Predictions of a model fitted to DFT for possibly hypothetical materials:

According to ML-DFT-r2SCAN, Pt2BiV3O11 (platinum bismuth vanadium oxide) (P-1) has a CBM effective mass of 3 m_e.

According to ML-DFT-r2SCAN, Zn4PS2Cl (I-42m) has a CBM effective mass of 0.23 m_e.